ML estimates for real and hypothetical materials (not simulated directly):

Be₂PaMgAsC₂ (Pc), magnesium vacancy migration, ion charge: 3, path: the easiest
functional: ML-r²SCAN on a learned potential's paths
activation barrier for hopping: 1.00 eV

TiSr₂O₄ (P2₁/c), strontium vacancy migration, ion charge: 2, path: the easiest
functional: ML-HSE06 on a learned potential's paths
activation barrier for hopping: 1.60 eV

Sr₃BaSi₂O₈ (P4̄3m), strontium vacancy migration, ion charge: 2, path: the easiest
functional: ML-r²SCAN on a learned potential's paths
activation barrier for hopping: 1.67 eV

Hf₃Y₄O₁₂ (P1̄), oxygen vacancy migration, ion charge: -2, path: the easiest
functional: ML-r²SCAN on a learned potential's paths
activation barrier for hopping: 0.83 eV

Mn₂Sc₂O₇ (P2₁), scandium vacancy migration, ion charge: 3, path: the easiest
functional: ML-HSE06 on a learned potential's paths
activation barrier for hopping: 2.22 eV

CdLiCsBr₄ (Imma), lithium vacancy migration, ion charge: 1, path: the easiest
functional: ML-HSE06 on a learned potential's paths
activation barrier for hopping: 0.25 eV

Ti₄LaBa₂TlO₁₂ (P1̄), oxygen vacancy migration, ion charge: -2, path: the easiest
functional: ML-r²SCAN on a learned potential's paths
activation barrier for hopping: 0.60 eV

V₄Fe₁₀Sb₄MoIr₈ (R3m), molybdenum vacancy migration, path: the easiest
functional: ML-r²SCAN on a learned potential's paths
activation barrier for hopping: 2.61 eV

Ag18BrCl15F2 (P1), Cl migration by the vacancy mechanism, charge: -1, path: the easiest
functional: ML-r²SCAN+rVV10 on a learned potential's paths
activation barrier for hopping: 0.32 eV

InFeCu₂S₄ (P2₁/m), migration of the sulfur interstitial, path: the easiest
functional: ML-r²SCAN+rVV10 on a learned potential's paths
activation barrier for hopping: 0.54 eV

Co₅NbTi₄ (R3̄m), niobium vacancy migration, path: the easiest
functional: ML-r²SCAN on a learned potential's paths
activation barrier for hopping: 1.59 eV

PoRuRh2Se4 (P63/m), Se migration by the interstitial mechanism, path: the easiest
functional: ML-r²SCAN on a learned potential's paths
activation barrier for hopping: 0.51 eV

Pd₄La₃H₁₂ (Im3̄m), lanthanum vacancy migration, path: the easiest
functional: ML-r²SCAN on a learned potential's paths
activation barrier for hopping: 2.49 eV

Ca₂Si (Pnma), migration of the calcium interstitial, path: the easiest
functional: ML-r²SCAN on a learned potential's paths
activation barrier for hopping: 0.25 eV

LiKO (P4/nmm), migration of the lithium interstitial, ion charge: 1, path: the easiest
functional: ML-r²SCAN+rVV10 on a learned potential's paths
activation barrier for hopping: 0.34 eV

Ga₂O₃ (R3̄c), gallium vacancy migration, ion charge: 3, path: the easiest
functional: ML-r²SCAN+U on a learned potential's paths
activation barrier for hopping: 1.67 eV